{"formula": "Lu2 O5 Zn2", "sg": "I4̄2d", "xc": "ML-r2SCAN", "electronic permittivity by r2SCAN": 4.04}
{"formula": "Ca1 Mg2 S3", "sg": "P3̄m1", "xc": "ML-r2SCAN and r2SCAN+rVV10", "electronic permittivity": 4.87}